Source of all values: a machine-learned model estimating the named method's output, not calculations or measurements. Some random noise has been added.

Within the estimated r²SCAN approximation, the best-site segregation energy for Pd on Si(111) with aluminum on the Si sublattice at the interface (remark: an idealized interface) takes the value -1.5 eV.
Result for arsenic on the Si sublattice at the interface of Y5Ge3 (Mn5Si3 type) on Si(111) (remark: an idealized interface), estimated r²SCAN level, interface segregation energy (referenced to the dopant inside the semiconductor, negative if the best interface site attracts it): about -1.54 eV.
For the interfacial segregation energy for the NbB/Si(111) heterointerface hosting germanium occupying one Si site (remark: an idealized interface), the estimated r²SCAN value is -0.28 eV.
In the estimated r²SCAN description of the V3Ir/Si(100) heterointerface hosting interstitial tungsten (remark: an idealized interface), the solute segregation energy (energy with the dopant at its preferred interface site less that with it in the semiconductor) is -2.3 eV.
Modelling one manganese atom in an interstitial position at the interface of VGe2 on Si(100) (remark: an idealized interface) with estimated r²SCAN, one finds that the interfacial dopant segregation energy is -2.0 eV.
[estimated r²SCAN] The minimum segregation energy (interface minus semiconductor interior, at the most favourable site) for interstitial cobalt at the plane of contact between a-TiZrO4 and Ge(100) (remark: an idealized interface; a learned potential made the glass) is -1.0 eV.
The short answer is that the estimated r²SCAN segregation energy per atom (most stable interface position minus a position inside the semiconductor) for antimony at a site normally held by Si placed at the Mo3Ge-on-Si(100) interface (remark: an idealized interface) is -1.10 eV.
For the bulk-to-interface transfer energy (dopant energy at the best interface site minus that in the semiconductor) of the Y5Ge3 (Mn5Si3 type)/Si(111) interface with an extra copper atom between lattice sites (remark: an idealized interface), estimated r²SCAN yields about -2.03 eV.
Using estimated r²SCAN, we find that the energy of segregation (dopant at the optimal interface site minus dopant in the semiconductor) for the Ge_Si substitutional defect at the interface of RhSi on Si(110) (remark: an idealized interface) is 0.1 eV.
Next is tungsten at an interstitial site in the interfacial region of ZrNi3/Si(100) (remark: an idealized interface), where estimated r²SCAN puts the minimum segregation energy (interface minus semiconductor interior, at the most favourable site) at -2.1 eV.
For a single arsenic atom replacing Si where BaSi (relaxed from COD 2311051) meets Si(100) (remark: an idealized interface), the segregation energy (dopant energy at the best interface site minus that inside the semiconductor) expected from estimated r²SCAN is -1.6 eV.
The estimated r²SCAN prediction for the segregation energy per dopant atom of one chlorine atom in an interstitial position at the interface between Sc5Si3 and Si(111) (remark: an idealized interface) is about -5.8 eV.
Entry for the As_Si substitutional defect at the boundary between SiGe(110) and a film of Hf5Ge3 (remark: an idealized interface): estimated r²SCAN dopant segregation energy (positive if the dopant prefers the semiconductor interior to every interface site) = -0.91 eV.
